Estimates for ideal, clean interfaces

1. C15 YRh2(100) grown on trigonal Li2CeP2(0001): ML-predicted r2SCAN+rVV10 (remark: this method failed a lab check: work of separation) W_sep 1.99 J/m2
2. hexagonal Ta2GaC(0001) grown on orthorhombic ZrGeTe4(010): ML-predicted r2SCAN+rVV10 (remark: this method failed a lab check: work of separation) W_sep 2.07 J/m2
3. antiperovskite K3OI(110) grown on triclinic HfZrO4(001) [baddeleyite (001)]: ML-predicted r2SCAN+rVV10 W_sep 0.4 J/m2
4. B2 TiRe(100) grown on cubic NaF(100): ML-predicted r2SCAN+rVV10 (remark: this method failed a lab check: work of separation) W_sep 1.3 J/m2